1. TaThZn₂MgN₅ in Cc: ML-HSE estimated band-gap energy 3.31 eV
2. amorphous C:H (64 at.% C and 36 at.% H, ρ = 1.680 g/cm³): ML-r2SCAN+rVV10 (remark: a learned potential made the glass) tensile modulus 93 GPa